Estimated by a model fitted to DFT

{"compound": "Ca3BN3(110) [P4/mmm]/BiTaO4(010) [Pnna]", "method": "estimated r2SCAN+rVV10", "work of separation [J/m²]": 0.83}